Compound & Space group & System & Functional & Remark & Result \\
\hline
C49-TiSi2 on CdS(0001) & - & - & ML-r²SCAN & - & interfacial energy per unit area (γ$_{int}$) -0.10 J/m^2 \\
Sb–Te–S glass (12 at.% Sb, 82 at.% Te and 6 at.% S) & - & - & ML-r2SCAN+D3 & a learned potential made the glass & predicted band gap (tail states excluded) 0.85 eV \\
amorphous As52Ga8Si5Se28S7 & - & - & ML-r2SCAN+D3 & a learned potential made the glass & predicted band gap (tail states excluded) 1.51 eV \\
Ba$_8$HgNi$_7$F$_{32}$ & P1 & - & ML-HSE & - & predicted band gap E$_g$ 4.95 eV \\
HgZn$_7$Te$_8$O$_{32}$ & C2 & mercury self-interstitial (Hg$_\text{i}$) & ML-DD-RSH-CAM & further charges may be stable & (+/0) donor level above the valence band 3.65 eV \\
(100) RbLiHgTe$_2$ surface & I$\bar{4}$m2 & - & ML-r2SCAN+rVV10 & - & ionisation energy 4.92 eV \\
Ge–As–Sb glass (90 at.% Ge, 5 at.% As and 5 at.% Sb) & - & - & ML-r2SCAN+rVV10 & a learned potential made the glass & formation energy 0.19 eV/atom \\
Ir in Al at 750 K & - & - & ML-r²SCAN & - & free energy of solute segregation to grain boundaries -0.62 eV \\
amorphous Sc54Sb37Ti9 oxide & - & - & ML-HSE & a learned potential made the glass & predicted band gap including tail states 4.33 eV \\
Tl4Ru4O13 & R-3m & (0001) surface & ML-RPBE & - & ΔE_CO* (RPBE) -0.61 eV \\
Ge-Si-O-N glass (cation ratio Ge:Si = 51:49, N/(N+O) = 0.16) & - & - & ML-r2SCAN+rVV10 & a learned potential made the glass & density 3.24 g/cm³ \\
tetragonal FePt (001) deposited on cubic SrS (100) & - & - & ML-r2SCAN+rVV10 & this method failed a lab check & interface separation energy 1.15 J/m^2 \\
double perovskite Sr$_2$YBiO$_6$ & - & - & ML-r²SCAN & - & predicted band gap E$_g$ 2.81 eV \\
Ba2Cu(AsO4)2 & C2/m & - & ML-r2SCAN+U & - & shear modulus μ 21.7 GPa \\
omega-titanium & - & dilute Rh dopant & ML-r²SCAN & - & impurity solution energy relative to its pure element -0.98 eV \\
(10$\bar{1}$0) Th$_7$Ni$_3$ surface & P6$_3$mc & - & ML-RPBE & - & ΔE_CO* (RPBE) -2.59 eV \\
GaAlF6 & P312 & (11-22) surface, from the bulk band edges & ML-r²SCAN & - & ionisation energy 11.73 eV \\
Pm-3m ZrIr3(100) on Fd-3m Si(111) & - & - & ML-r2SCAN+rVV10 & this method failed a lab check & interface separation energy 5.13 J/m^2 \\
(01$\bar{1}$8) CsRbHfCl$_6$ surface & R$\bar{3}$m & - & ML-r2SCAN+rVV10 & - & ionisation energy 7.34 eV \\
β-Al1.5In0.5O3/β-Al0.5In0.25Ga1.25O3 on β-Al0.5Ga1.5O3(−201) & - & - & an ML model of a dielectric-dependent hybrid + SOC & this method failed a lab check & conduction band offset ΔE$_c$ (positive if lower in β-Al$_{1.5}$In$_{0.5}$O$_3$) -0.70 eV \\
monolayer ZrSe2 on NbC(100) & - & - & ML-r2SCAN+rVV10 with HSE06 band edges & this method failed a lab check & barrier height Φ$_{Bn}$ 0.23 eV \\
Sc2O5 & P212121 & - & ML-r2SCAN+U & - & K$_0$ 140 GPa \\
SrAu$_2$B$_2$ & I4/mmm & - & ML-HSE & - & predicted band gap E$_g$ 0.00 eV \\
β-Ga$_2$O$_3$/β-Al$_{1.25}$In$_{0.5}$Ga$_{0.25}$O$_3$, coherently strained to (010)-oriented β-Al$_{0.75}$In$_{0.5}$Ga$_{0.75}$O$_3$ & - & - & an ML model of a dielectric-dependent hybrid + SOC & this method failed a lab check & valence band offset ΔE$_v$ (positive if lower in β-Al$_{1.25}$In$_{0.5}$Ga$_{0.25}$O$_3$) 0.19 eV \\